At the ML-HSE level, K3Y2Al3Te6S3 (P-1) shows a predicted VBM–CBM gap of 2.57 eV.

According to an ML model of a dielectric-dependent hybrid + spin-orbit coupling, the β-Ga$_2$O$_3$/β-Al$_{1.25}$In$_{0.5}$Ga$_{0.25}$O$_3$ heterojunction grown on β-In$_{0.25}$Ga$_{1.75}$O$_3$(010) (remark: this method failed a lab check) has a band offset CBM(β-Al$_{1.25}$In$_{0.5}$Ga$_{0.25}$O$_3$) − CBM(β-Ga$_2$O$_3$) of 0.47 eV.

At the ML-r²SCAN level, the La-Ni-Al compound LaNiAl$_4$ (Cmcm) shows a bare plasma frequency ω$_{pl}$ of 4.14 eV.

According to ML-r2SCAN on a learned potential's paths, migration of the Au vacancy in Sr-Ag-Au-Zn compound SrAgAuZn (R3m) (path: the easiest) has an activation energy for migration of 1.22 eV.

At the ML-r²SCAN level, Th5Sn10Ge3Ru2O40 (P21/m) shows a predicted VBM–CBM gap of 0.85 eV.

According to ML-r2SCAN+rVV10, a-(ZnO)$_{0.659}$(HfO$_2$)$_{0.242}$(In$_2$O$_3$)$_{0.099}$ (remark: a learned potential made the glass) has a density of 6.91 g/cm³.

According to an ML model of a dielectric-dependent hybrid + spin-orbit coupling, the β-Al$_{1.25}$In$_{0.25}$Ga$_{0.5}$O$_3$/β-Al$_{1.25}$In$_{0.5}$Ga$_{0.25}$O$_3$ heterojunction grown on β-Al$_{0.5}$Ga$_{1.5}$O$_3$(001) (remark: this method failed a lab check) has a band offset VBM(β-Al$_{1.25}$In$_{0.25}$Ga$_{0.5}$O$_3$) − VBM(β-Al$_{1.25}$In$_{0.5}$Ga$_{0.25}$O$_3$) of -0.16 eV.

At the ML-r²SCAN level, the interface between Tl$_3$Ir and HfSiO$_4$ (remark: a learned potential made the glass) shows an unrelaxed work of separation of 0.29 J m-2.

At the ML-r²SCAN level, a dilute Mo impurity in body-centered cubic Nb shows a heat of solution with respect to the pure elemental solute of -0.27 eV.

At the ML-r²SCAN level, a (001)-oriented surface of Sr$_{11}$Ag$_3$PPd$_2$ (Pmma) shows a work function Φ of 2.60 eV.

According to ML-r2SCAN+rVV10, AlN(11$\bar{2}$0)/cubic ZnS(110) (remark: this method failed a lab check) has a work of interfacial separation of 0.92 J m-2.

At the ML-r2SCAN+U level, LiTa2AgTe2O12 (P-31c) shows a G of 32.0 GPa.

According to ML-HSE, Vac$_{\mathrm{O}}$ in cubic Sm$_2$O$_3$ (remark: further charges may be stable; 4f levels left out) has a trap level E$_t$ − E$_v$ (+1/0) of 4.13 eV.

At the ML-r2SCAN+rVV10 level, the yttrium tin nitride Y$_4$Sn$_2$N (I4/mmm) shows a formation enthalpy of -1.16 eV atom⁻¹.

According to ML-DD-RSH-CAM with spin-orbit coupling, Sn$_7$Te$_7$S$_{49}$O (Immm) has a predicted VBM–CBM gap of 2.55 eV.

At the ML-GGA-PBEsol level, Ca2PdCu3 (Imm2) shows a compression modulus of 72 GPa.